Approximate values from a learned model for materials that may not exist

Task: estimate the ML-DFT-r2SCAN result for Ag10 Cu3 La15 Ru2 [Cmmm].
Answer: modulus of rigidity 17.1 GPa

Task: estimate the ML-DFT-r2SCAN result for ZrY on amorphous SiO2 (remark: a learned potential made the glass; this method failed a lab check).
Answer: metal gate effective work function 3.23 eV

Task: estimate the ML-DFT-r2SCAN result for Ag1 Mg1 Th1 [P-62m].
Answer: modulus of rigidity 24.4 GPa

Task: estimate the ML-DFT-r2SCAN result for Cd3 Mg8 S12 Zn1 [P4/nbm].
Answer: total (electronic + ionic) dielectric constant 8.7

Q: What does ML-BEEF-vdW, on RPBE's structures give for a (0001)-oriented surface of Mo8 Nb12 Pd7 S32 Sc2 Te8 [R3m]?
A: The adsorption energy ΔE<sub>ads</sub> of OOH calculated with the BEEF-vdW functional is 4.35 eV.

Task: estimate the ML-r2SCAN+U result for Mg2 O4 Pd1 [Cmmm] (remark: without LO-TO splitting).
Answer: ω<sub>max</sub>(Γ) 611 cm-1

Task: estimate the ML-r2SCAN+rVV10 result for AgC<sub>2</sub>N<sub>2</sub>H<sub>4</sub>S [P-1].
Answer: estimated band-gap energy 3.36 eV

Task: estimate the ML-r2SCAN with HSE06's shift result for a-Ta–Ge–Te–Se (15 at.% Ta, 5 at.% Ge, 71 at.% Te and 9 at.% Se) (remark: a learned potential made the glass; this method failed a lab check).
Answer: estimated optical gap E<sub>opt</sub> from Tauc extrapolation 0.83 eV

Q: What does ML-r2SCAN with HSE06 band edges give for TiGa<sub>3</sub> in contact with Cd<sub>2</sub>SeTe(001) (remark: this method failed a lab check)?
A: The n-type barrier height is -0.03 eV.

Q: What does ML-DFT-r2SCAN give for a (0001)-oriented surface of Ac1 N3 Ta2 [P-3m1]?
A: The surface energy γ is 1.24 J/m2.

Task: estimate the ML model of the study of adsorption in HSE06+D4 (starting from r2SCAN's structures) result for the (001) surface of LuAg [P4/nmm].
Answer: ΔE_N* (HSE06+D4) -2.07 eV

Q: What does ML-DFT-r2SCAN give for B15 Ca1 K7 O30 Sm2 [R32]?
A: The modulus of rigidity is 18.8 GPa.

Q: What does ML-HSE06 on a learned potential's paths give for Ba vacancy hopping in Ba1 Cs1 P1 [Pnma] (ion charge: 3, path: the easiest)?
A: The migration barrier is 0.66 eV.

Q: What does ML-r2SCAN+rVV10 with HSE06 band edges give for CuZn(110) bonded to Li<sub>2</sub>O(110)?
A: The n-type barrier height is 3.58 eV.

Task: estimate the ML-DFT-r2SCAN result for Ge4 Zr5 [P1].
Answer: resistivity ρ at 300 K 82 uOhm cm

Task: estimate the ML-DFT-r2SCAN result for Hf5Ga3 [P4/ncc].
Answer: E<sub>form</sub> -0.50 eV atom⁻¹